Output of a DFT surrogate for real and hypothetical materials.

## PtAlVF$_{6}$ (#149)
ML-r²SCAN+U and HSE06 results
total IR intensity: 3215 km/mol

## InPO$_{4}$ (#63)
ML-r2SCAN results
total IR intensity: 4551 km/mol

## ScAlCS (#186)
ML-r2SCAN results
total IR intensity: 5316 km/mol

## NiSnO$_{3}$ (#148)
ML-r2SCAN results
total IR intensity: 3025 km/mol

## LiTl$_{2}$AgTe$_{2}$ (#72)
ML-r2SCAN results
total IR intensity: 1329 km/mol

## ZnGeAsP (#9)
ML-r2SCAN results
total IR intensity: 760 km/mol

## Na₂YLuSe₄ (P2₁/c, monoclinic)
ML-r²SCAN+rVV10 and r²SCAN results
total IR intensity: 1804 km/mol

## Na4InF7 (P-1)
ML-r2SCAN results
total IR intensity: 1903 km/mol

## Co$_{4}$B$_{6}$O$_{15}$ (#146)
ML-r2SCAN results
total IR intensity: 23220 km/mol

## Na$_{7}$SmTaTlSi$_{3}$O$_{14}$ (#187)
ML-r2SCAN results
total IR intensity: 16102 km/mol

## Sr$_{2}$Co(SeO$_{3}$)$_{2}$F$_{2}$ (#58)
ML-r²SCAN+U and HSE06 results
total IR intensity: 5150 km/mol

## BaRaCu$_{2}$P$_{4}$O$_{14}$ (#2)
ML-r²SCAN+U and HSE06 results
total IR intensity: 14232 km/mol